compound & method & remark & work of separation [J/m²] \\
\hline
P63/mmc MoS2(0001) on P63/mmc Ru(0001) & ML-r2SCAN+rVV10 & this method failed a lab check & 1.65 \\
Fm-3m PbS(110)/P6_3/mmc MoSe2(0001) interface, coincidence cell 2 & ML-r2SCAN+rVV10 & this method failed a lab check & 0.33 \\
I-42d ZnSnAs2(110)/P6_3/mmc MoS2(0001) interface, coincidence cell 2 & ML-r2SCAN+rVV10 & this method failed a lab check & 0.25 \\
P6/mmm AlB2(0001)/I-42d CuGaS2(101) interface & ML-r2SCAN+rVV10 & this method failed a lab check & 1.16 \\
Pm-3m TbMg(100) on F-43m InSb(100) & ML-r2SCAN+rVV10 & this method failed a lab check & 2.51 \\
Fm-3m CaO(100)/P6_3/mmc BN(0001) interface & ML-r2SCAN+rVV10 & this method failed a lab check & 0.38 \\
P6_3mc ZnO(0001)A/R-3m Bi4Te3(01-15) interface & ML-r2SCAN+rVV10 & this method failed a lab check & 1.09 \\
P6_3/mmc NbSe2(0001)/F-43m GaAs(111)A interface, coincidence cell 3 & ML-r2SCAN+rVV10 & this method failed a lab check & 0.64 \\
P-3m1 Nd2O2Se(0001)/R-3m GeSb2Te4(0001) interface & ML-r2SCAN+rVV10 & this method failed a lab check & 0.33 \\
P6_3/mmc Mg(0001)/Pnnm Zr2Se(100) interface & ML-r2SCAN+rVV10 & this method failed a lab check & 1.37 \\
F-43m AlSb(110)/Pnma NdBO3(101) interface & ML-r2SCAN+rVV10 & this method failed a lab check & 0.77 \\
Pm-3m TbZn(100)/Fm-3m SnTe(110) interface & ML-r2SCAN+rVV10 & this method failed a lab check & 2.16 \\